Surrogate-model predictions

ML-predicted r2SCAN+rVV10 gives Pm-3m Pd3Sn(110) on Pbam PbZrO3(001) (remark: this method failed a lab check: work of separation) a work of separation W_sep of 1.51 J/m^2.

ML-predicted r2SCAN+rVV10 predicts that LiPd(0001)/SrTl(111) has a work of separation W_sep of 2.11 J/m^2.

ML-predicted r2SCAN+rVV10 gives HgCdO2(11-1)/AgCu2PS4(010) a work of separation W_sep of 0.67 J/m^2.

ML-predicted r2SCAN+rVV10 predicts that TiAl3(001)/Bi2Te2Se(0001) (remark: this method failed a lab check: work of separation) has a work of separation W_sep of 1.26 J/m^2.

ML-predicted r2SCAN+rVV10 predicts that YPd3(110)/MgRh2O4(110) (remark: this method failed a lab check: work of separation) has a work of separation W_sep of 3.84 J/m^2.

ML-predicted r2SCAN+rVV10 gives PtIn2(110)/Ni(111) a work of separation W_sep of 2.98 J/m^2.

ML-predicted r2SCAN+rVV10 predicts that the orthorhombic perovskite-type NaTaO3(001)–Ca(001) interface (remark: this method failed a lab check: a work of adhesion's change between two substrates) has a work of separation W_sep of 1.43 J/m^2.

ML-predicted r2SCAN+rVV10 predicts that the CrB-type VB(101)–Co(0001) interface (remark: this method has passed no lab check, and failed one on pairs that react) has a work of separation W_sep of 4.25 J/m^2.

ML-predicted r2SCAN+rVV10 gives I41/amd Sn(101) on F-43m TbNiSb(110) (remark: this method failed a lab check: work of separation) a work of separation W_sep of 1.49 J/m^2.

ML-predicted r2SCAN+rVV10 predicts that Pb(111)/RuB2(100) has a work of separation W_sep of 1.81 J/m^2.

ML-predicted r2SCAN+rVV10 gives MoGe2(100)/NbPd3(001) a work of separation W_sep of 3.66 J/m^2.

ML-predicted r2SCAN+rVV10 predicts that LaPb3(111)/Ag3Sn(100) has a work of separation W_sep of 1.42 J/m^2.

ML-predicted r2SCAN+rVV10 gives tetragonal YSi2(001)/Ba3P4(110) (remark: this method failed a lab check: work of separation) a work of separation W_sep of 1.14 J/m^2.

ML-predicted r2SCAN+rVV10 gives Nb3Sn(110)/Na(110) a work of separation W_sep of 1.23 J/m^2.

ML-predicted r2SCAN+rVV10 gives Si(100)/cubic LaAlO3(100) a work of separation W_sep of 2.4 J/m^2.

ML-predicted r2SCAN+rVV10 gives ZnSiO3(110)/MgGeO3(110) a work of separation W_sep of 1.39 J/m^2.